Surrogate-model predictions

According to ML-estimated r2SCAN+rVV10, LaGa2(10-12) on NiSi(111) has an ideal work of separation (W_sep) of 2.62 J m⁻². According to ML-estimated r2SCAN+rVV10, CuTe(001) on YGe3(010) has an ideal work of separation (W_sep) of 1.45 J m⁻².